compound, method, remark, result
"CaSnO3/Sr0.5Ca0.5HfO3 heterojunction, pseudomorphic on GdScO3(001)", an ML model of a dielectric-dependent hybrid + spin-orbit coupling, this method failed a lab check, barrier height for holes going from CaSnO3 to Sr0.5Ca0.5HfO3 -0.3 eV
"BiGaO3/PbTiO3 heterojunction, pseudomorphic on BaGeO3(001)", an ML model of a dielectric-dependent hybrid + spin-orbit coupling, this method failed a lab check, barrier height for holes going from BiGaO3 to PbTiO3 -0.2 eV
"β-AlIn0.25Ga0.75O3/β-Al0.5In0.25Ga1.25O3 heterojunction, pseudomorphic on β-In0.25Ga1.75O3(001)", an ML model of a dielectric-dependent hybrid + spin-orbit coupling, this method failed a lab check, barrier height for holes going from β-AlIn0.25Ga0.75O3 to β-Al0.5In0.25Ga1.25O3 -0.2 eV
"β-(Al0.75In0.25)2O3/β-Al0.75In0.5Ga0.75O3 heterojunction, pseudomorphic on β-AlIn0.25Ga0.75O3(−201)", an ML model of a dielectric-dependent hybrid + spin-orbit coupling, this method failed a lab check, barrier height for holes going from β-Al1.5In0.5O3 to β-Al0.75In0.5Ga0.75O3 -0.4 eV
"Ba0.5Sr0.5HfO3/LaGa0.25Sc0.75O3 heterojunction, pseudomorphic on LaGa0.25Sc0.75O3(001)", an ML model of a dielectric-dependent hybrid + spin-orbit coupling, this method failed a lab check, barrier height for holes going from Ba0.5Sr0.5HfO3 to LaGa0.25Sc0.75O3 -0.5 eV
Y0.5Bi0.5ScO3/BaHf0.25Ge0.75O3 on NdScO3(001), an ML model of a dielectric-dependent hybrid + spin-orbit coupling, this method failed a lab check, barrier height for holes going from Y0.5Bi0.5ScO3 to BaHf0.25Ge0.75O3 1.1 eV
"PbZrO3/CaSnO3 heterojunction, pseudomorphic on KTa0.5Nb0.5O3(001)", an ML model of a dielectric-dependent hybrid + spin-orbit coupling, this method failed a lab check, barrier height for holes going from PbZrO3 to CaSnO3 1.5 eV
"AgNbO3/NaTa0.25Nb0.75O3 heterojunction, pseudomorphic on SrTiO3(001)", an ML model of a dielectric-dependent hybrid + spin-orbit coupling, this method failed a lab check, barrier height for holes going from AgNbO3 to NaTa0.25Nb0.75O3 1.0 eV
"PbZr0.25Ti0.75O3/NaTaO3 heterojunction, pseudomorphic on NdGaO3(001)", an ML model of a dielectric-dependent hybrid + spin-orbit coupling, this method failed a lab check, barrier height for holes going from PbZr0.25Ti0.75O3 to NaTaO3 1.5 eV
"Ba0.5Ca0.5Zr0.5Hf0.5O3/Sr0.5Pb0.5Hf0.75Sn0.25O3 heterojunction, pseudomorphic on K0.5Ag0.5Ta0.75Sb0.25O3(001)", an ML model of a dielectric-dependent hybrid + spin-orbit coupling, this method failed a lab check, barrier height for holes going from Ba0.5Ca0.5Zr0.5Hf0.5O3 to Sr0.5Pb0.5Hf0.75Sn0.25O3 -1.1 eV
"β-(In0.375Ga0.625)2O3/β-(Al0.75Ga0.25)2O3 heterojunction, pseudomorphic on β-Ga2O3(001)", an ML model of a dielectric-dependent hybrid + spin-orbit coupling, this method failed a lab check, barrier height for holes going from β-In0.75Ga1.25O3 to β-Al1.5Ga0.5O3 0.6 eV
"BaZrO3/PbSnO3 heterojunction, pseudomorphic on SrHfO3(001)", an ML model of a dielectric-dependent hybrid + spin-orbit coupling, this method failed a lab check, barrier height for holes going from BaZrO3 to PbSnO3 -0.8 eV
"CaSnO3/La0.5Bi0.5Al0.25Sc0.75O3 heterojunction, pseudomorphic on BaTiO3(001)", an ML model of a dielectric-dependent hybrid + spin-orbit coupling, this method failed a lab check, barrier height for holes going from CaSnO3 to La0.5Bi0.5Al0.25Sc0.75O3 -1.6 eV
"BiScO3/PbHfO3 heterojunction, pseudomorphic on BiScO3(001)", an ML model of a dielectric-dependent hybrid + spin-orbit coupling, this method failed a lab check, barrier height for holes going from BiScO3 to PbHfO3 -0.1 eV
"YInO3/SrZr0.25Ti0.75O3 heterojunction, pseudomorphic on YLuO3(001)", an ML model of a dielectric-dependent hybrid + spin-orbit coupling, this method failed a lab check, barrier height for holes going from YInO3 to SrZr0.25Ti0.75O3 0.0 eV
"BiScO3/SrHf0.25Ge0.75O3 heterojunction, pseudomorphic on PbSnO3(001)", an ML model of a dielectric-dependent hybrid + spin-orbit coupling, this method failed a lab check, barrier height for holes going from BiScO3 to SrHf0.25Ge0.75O3 0.7 eV
β-AlGaO3/β-Al1.5Ga0.5O3 on β-Al0.25In0.25Ga1.5O3(−201), an ML model of a dielectric-dependent hybrid + spin-orbit coupling, this method failed a lab check, barrier height for holes going from β-AlGaO3 to β-Al1.5Ga0.5O3 0.2 eV
"BaTiO3/SrZr0.75Hf0.25O3 heterojunction, pseudomorphic on CaHfO3(001)", an ML model of a dielectric-dependent hybrid + spin-orbit coupling, this method failed a lab check, barrier height for holes going from BaTiO3 to SrZr0.75Hf0.25O3 0.9 eV
"PbZr0.75Sn0.25O3/SrSnO3 heterojunction, pseudomorphic on BaTiO3(001)", an ML model of a dielectric-dependent hybrid + spin-orbit coupling, this method failed a lab check, barrier height for holes going from PbZr0.75Sn0.25O3 to SrSnO3 1.4 eV
"β-Al1.5In0.25Ga0.25O3/β-AlGaO3 heterojunction, pseudomorphic on β-Ga2O3(−201)", an ML model of a dielectric-dependent hybrid + spin-orbit coupling, this method failed a lab check, barrier height for holes going from β-Al1.5In0.25Ga0.25O3 to β-AlGaO3 0.0 eV
"PbZr0.75Ti0.25O3/SrSn0.5Ti0.5O3 heterojunction, pseudomorphic on SrZrO3(001)", an ML model of a dielectric-dependent hybrid + spin-orbit coupling, this method failed a lab check, barrier height for holes going from PbZr0.75Ti0.25O3 to SrSn0.5Ti0.5O3 1.0 eV
"β-AlIn0.25Ga0.75O3/β-(Al0.75In0.25)2O3 heterojunction, pseudomorphic on β-Ga2O3(001)", an ML model of a dielectric-dependent hybrid + spin-orbit coupling, this method failed a lab check, barrier height for holes going from β-AlIn0.25Ga0.75O3 to β-Al1.5In0.5O3 0.1 eV
"AgNbO3/BiScO3 heterojunction, pseudomorphic on K0.5Ag0.5TaO3(001)", an ML model of a dielectric-dependent hybrid + spin-orbit coupling, this method failed a lab check, barrier height for holes going from AgNbO3 to BiScO3 0.0 eV
"BaTiO3/YInO3 heterojunction, pseudomorphic on SrTiO3(001)", an ML model of a dielectric-dependent hybrid + spin-orbit coupling, this method failed a lab check, barrier height for holes going from BaTiO3 to YInO3 0.2 eV
"KTaO3/BaSn0.75Ge0.25O3 heterojunction, pseudomorphic on BaZr0.5Ti0.5O3(001)", an ML model of a dielectric-dependent hybrid + spin-orbit coupling, this method failed a lab check, barrier height for holes going from KTaO3 to BaSn0.75Ge0.25O3 0.2 eV
SrTiO3/La0.5Y0.5ScO3 on KTa0.5Sb0.5O3(001), an ML model of a dielectric-dependent hybrid + spin-orbit coupling, this method failed a lab check, barrier height for holes going from SrTiO3 to La0.5Y0.5ScO3 0.3 eV
"β-(Al0.625Ga0.375)2O3/β-Al0.5In0.5GaO3 heterojunction, pseudomorphic on β-Ga2O3(010)", an ML model of a dielectric-dependent hybrid + spin-orbit coupling, this method failed a lab check, barrier height for holes going from β-Al1.25Ga0.75O3 to β-Al0.5In0.5GaO3 -0.3 eV
"KNbO3/BaSn0.5Ge0.5O3 heterojunction, pseudomorphic on SrTiO3(001)", an ML model of a dielectric-dependent hybrid + spin-orbit coupling, this method failed a lab check, barrier height for holes going from KNbO3 to BaSn0.5Ge0.5O3 0.0 eV
"LaGaO3/LaScO3 heterojunction, pseudomorphic on SrTiO3(001)", an ML model of a dielectric-dependent hybrid + spin-orbit coupling, this method failed a lab check, barrier height for holes going from LaGaO3 to LaScO3 -0.1 eV
"β-(Al0.75Ga0.25)2O3/β-Al0.75In0.5Ga0.75O3 heterojunction, pseudomorphic on β-Al0.25Ga1.75O3(001)", an ML model of a dielectric-dependent hybrid + spin-orbit coupling, this method failed a lab check, barrier height for holes going from β-Al1.5Ga0.5O3 to β-Al0.75In0.5Ga0.75O3 -0.5 eV
"Ba0.5Sr0.5Sn0.25Ge0.75O3/Ba0.5Pb0.5Sn0.25Ti0.75O3 heterojunction, pseudomorphic on La0.5Bi0.5Al0.25Sc0.75O3(001)", an ML model of a dielectric-dependent hybrid + spin-orbit coupling, this method failed a lab check, barrier height for holes going from Ba0.5Sr0.5Sn0.25Ge0.75O3 to Ba0.5Pb0.5Sn0.25Ti0.75O3 -0.6 eV
"SrTiO3/SrGeO3 heterojunction, pseudomorphic on KTaO3(001)", an ML model of a dielectric-dependent hybrid + spin-orbit coupling, this method failed a lab check, barrier height for holes going from SrTiO3 to SrGeO3 0.1 eV